Machine-learning estimates, not calculations

Q: What does estimated HSE06 give for the nearest-neighbour pair of Cu occupying one Hf site and an interstitial F atom in monoclinic HfO2?
A: The binding energy with the Fermi level at mid-gap is 0.22 eV.